Au2CeP2 [I4/mmm] datasheet
ML-estimated cell parameter a (typ.): 4.057 Å